formula & space group & system & method & remark & E(+/0) - E$_{VBM}$ [eV] \\
\hline
Ti$_{3}$GeO$_{8}$ & No. 21 & H interstitial defect & ML-r²SCAN with HSE06 band edges & further charges may be stable & 3.75 \\